Q: What does ML-r2SCAN give for Mn3Sc9Si4 (142) [Amm2]?
A: The surface energy is 1.45 J/m^2.

Task: estimate the ML-HSE06 result for Sc2Si5O13 [P1].
Answer: formation energy from the elements -3.11 eV/atom